Surrogate-model predictions

## polar orthorhombic HfO2, complex of Y on the Hf site and an extra, interstitial O atom
estimated HSE06 results
binding energy of the complex formed via Y_Hf(-1) + O_i(-2) → Y_Hf–O_i(-3): 0.12 eV

## HfZrO4 (Pc), complex of substitutional Re on the Hf sublattice and a Zr atom occupying an O site, an ordered alloy
estimated HSE06 results
binding energy of the complex formed via Re_Hf(-3) + Zr_O(-2) → Re_Hf–Zr_O(-5): 1.65 eV